Surrogate-model predictions

{"formula": "α-quartz SiO2", "case": "+2 state of Cu in interstitial configuration", "xc": "surrogate r2SCAN", "migration energy [eV]": 0.23}
{"formula": "ZnSe", "sg": "F-43m", "case": "In_i with charge +3, zinc-blende", "xc": "ML-estimated HSE06", "kinetic barrier to long-range diffusion [eV]": 1.31}
{"formula": "ZrO2", "sg": "P42/nmc", "case": "interstitial Na diffusion, tetragonal, charge +1", "xc": "ML-predicted r2SCAN", "migration barrier [eV]": 2.03}
{"formula": "ZnO", "sg": "P63mc", "case": "Te_O-V_O pair in charge state 0, wurtzite", "xc": "ML-estimated r2SCAN", "migration energy [eV]": 2.84}
{"formula": "Si", "sg": "Fd-3m", "case": "gallium migration by the interstitial mechanism, diamond-cubic, charge +3", "xc": "ML-predicted r2SCAN", "migration energy [eV]": 1.03}
{"formula": "TiO2", "sg": "P42/mnm", "case": "F interstitial, q = +1, rutile", "xc": "estimated HSE06", "activation energy for migration [eV]": 1.93}
{"formula": "Y3Al5O12", "sg": "Ia-3d", "case": "interstitial N diffusion, garnet, charge -3", "xc": "ML-predicted r2SCAN", "kinetic barrier to long-range diffusion [eV]": 1.45}
{"formula": "BeO", "sg": "P6₃mc", "case": "interstitial vanadium diffusion, wurtzite, 2+ charge state", "xc": "ML-estimated DFT (r2SCAN)", "migration barrier [eV]": 2.09}
{"formula": "CaF2", "case": "+2 state of mobile interstitial Sn, fluorite-type", "xc": "ML-estimated r2SCAN", "migration barrier [eV]": 1.76}
{"formula": "SiC", "sg": "P63mc", "case": "Cu(i), q = +2, 4H", "xc": "ML-predicted r2SCAN", "diffusion barrier [eV]": 1.74}
{"formula": "tetragonal SrTiO3", "case": "vacancy-assisted As on O sites (with V_O) carrying total charge +1", "xc": "ML-predicted HSE06", "migration barrier [eV]": 1.34}
{"formula": "CdTe", "case": "Ge in interstitial configuration, q = +4, zinc-blende", "xc": "surrogate r2SCAN", "migration barrier [eV]": 1.37}
{"formula": "TaN", "sg": "P-6m2", "case": "vacancy-mediated P diffusion, WC-type, on Ta's site, paired with a vacancy of Ta", "xc": "surrogate r2SCAN", "migration barrier [eV]": 3.7}
{"formula": "crystalline InGaZnO4, with Ga and Zn ordered in rows", "case": "diffusing Ta interstitials in the +4 charge state", "xc": "estimated r2SCAN", "migration barrier [eV]": 1.43}
{"formula": "Al2O3", "sg": "R-3c", "case": "interstitial Sb atoms in charge state +3, corundum", "xc": "estimated r2SCAN", "kinetic barrier to long-range diffusion [eV]": 3.08}
{"formula": "Y2O3", "sg": "Ia-3", "case": "S hopping via vacancies, bixbyite, on O's site, paired with a vacancy of O, charge +2", "xc": "surrogate HSE06", "migration barrier [eV]": 1.59}
{"formula": "InP", "sg": "F-43m", "case": "C migration by the interstitial mechanism, zinc-blende, charge -2", "xc": "ML-estimated r2SCAN", "kinetic barrier to long-range diffusion [eV]": 1.24}
{"formula": "TiC", "sg": "Fm-3m", "case": "Au(C) diffusing via V(C), rock-salt", "xc": "ML-predicted r2SCAN", "rate-limiting migration barrier [eV]": 4.65}
{"formula": "LiTaO3", "sg": "R3c", "case": "interstitial arsenic diffusion, rhombohedral, charge +5", "xc": "estimated HSE06", "energy barrier for diffusion (excluding formation) [eV]": 3.12}
{"formula": "C", "case": "Cr atom at an interstitial site in the 0 charge state, diamond-cubic", "xc": "estimated HSE06", "migration enthalpy [eV]": 2.79}
{"formula": "Ta", "sg": "Im-3m", "case": "H migration by the vacancy mechanism, bcc, on Ta's site, paired with a vacancy of Ta", "xc": "ML-predicted r2SCAN", "migration barrier [eV]": 0.75}
{"formula": "HfO2", "sg": "Pca21", "case": "vacancy-mediated arsenic diffusion, polar orthorhombic, on O's site, paired with a vacancy of O, charge +1", "xc": "surrogate r2SCAN", "migration energy [eV]": 2.13}
{"formula": "Sc2O3", "sg": "Ia-3", "case": "vacancy-mediated strontium diffusion, bixbyite, on Sc's site, paired with a vacancy of Sc, charge -4", "xc": "estimated r2SCAN", "migration barrier [eV]": 2.6}
{"formula": "SnO2", "case": "Ge_Sn bound to a nearest-neighbour Sn vacancy [-4], rutile", "xc": "ML-r2SCAN", "migration barrier [eV]": 2.35}